Learned estimates of DFT results for materials that may not exist (not simulated directly):

crystal, symmetry, system, theory, remark, result
K2As3, Fmmm, -, ML-r2SCAN+rVV10 and r2SCAN, -, Froehlich coupling parameter of the electron polaron 1.33
orthorhombic Nb₄GeTe₄, "Pbam, orthorhombic", -, ML-r2SCAN+rVV10, -, N(EF) with SOC 0.132 per eV per atom
GaAs/ZnₓMg₁₋ₓS (x = 0.375) heterostructure on AlAs₀.₃₇₅P₀.₆₂₅(001), -, -, ML-HSE06+SOC, -, estimated band gap Eg of GaAs 1.43 eV
triclinic MnP₄O₁₂, "P-1, triclinic", -, ML-r2SCAN+U, -, conduction-band density-of-states effective mass 8.3 m₀
tetragonal Na₂BaGeO₄, "I-42m, tetragonal", -, ML-DFT-r2SCAN, -, maximum TSM electromechanical coupling k² 23.4 %
trigonal YCoTeSe₆, "P-31c, trigonal", -, ML-r2SCAN+U shifted to the HSE06 gap, -, V-number 6.8
monoclinic Bi₄SnSe₇, "Cm, monoclinic", -, ML-r2SCAN+rVV10, -, conduction-band density-of-states effective mass 0.31 m₀
monoclinic Ba₂ZnSi, "P2₁/m, monoclinic", -, ML-DFT-r2SCAN, -, imaginary part of the interband dielectric function at 0.5 eV 21.7
tetragonal BaY₄HfAl₂O₁₂, "I4₁/a, tetragonal", 300 K, ML-DFT-r2SCAN, -, lattice thermal diffusivity αL 1.19 mm²/s
orthorhombic Pt₆Si, "Cmcm, orthorhombic", -, ML-DFT-r2SCAN, -, imaginary part of the interband dielectric function at 5 eV 6.73
triclinic La₂Se₅O₁₃, "P-1, triclinic", -, ML-DFT-r2SCAN, -, r2SCAN-calculated gap in the absence of spin-orbit effects 3.86 eV
tetragonal BaSr₂CoO₅, "I4/mcm, tetragonal", -, ML-r2SCAN+U, -, mean phonon frequency 263 1/cm
AuP3O9, C2/c, -, ML-DFT-r2SCAN, -, conduction-band density-of-states effective mass 9.2 m₀
monoclinic CuSc₂TeO₆, "Cm, monoclinic", -, ML-r2SCAN+rVV10, -, cohesion energy 5.59 eV per atom
orthorhombic Sr₃Ir₃Sb, "Cmcm, orthorhombic", -, ML-DFT-r2SCAN, -, imaginary part of the interband dielectric function at 1.25 eV 18.0
hexagonal LiPrBiPRh, "P6₃/mmc, hexagonal", -, ML-DFT-r2SCAN, -, elastic constant C33 115 GPa
rhombohedral GdGeO, "R-3m, rhombohedral", -, ML-DFT-r2SCAN, -, elastic constant C33 173 GPa
monoclinic HfSb₄S, "C2/c, monoclinic", -, ML-r2SCAN+rVV10, -, density of states at the Fermi energy 0.138 per eV per atom
Gd₂O₃ (110) grown on BaO (100), -, -, ML-r2SCAN+rVV10 with HSE06 band edges, 4f levels left out, conduction band lineup (Gd₂O₃ measured from BaO) 1.30 eV
tetragonal FrSc₃Pt₂Sn, "I4/mmm, tetragonal", -, ML-DFT-r2SCAN, -, mean atomic volume 26.6 A^3/atom
Hf4BiTeMo, Cm, -, ML-DFT-r2SCAN, -, volume scaling exponent of the magnetic moment 3.54
monoclinic ZrAgSi₃, "P2/m, monoclinic", -, ML-DFT-r2SCAN, -, R at λ = 633 nm 55.5 %
triclinic Sm₇Nb₇O₃₀, "P1, triclinic", -, ML-r2SCAN+U, -, E 144 GPa
triclinic HgAlI₄, "P-1, triclinic", -, ML-r2SCAN+rVV10, -, energy of the next conduction band above the lowest one 1.12 eV